Values estimated by a neural network for real and hypothetical materials.

ML-r2SCAN+rVV10 run on amorphous In8Ge5Sb3Se84 (remark: a learned potential made the glass) finished: density = 4.6 g/cm³
ML-r2SCAN+rVV10 run on amorphous Al51Hf36Y13 oxide (remark: a learned potential made the glass) finished: density = 6.1 g/cm³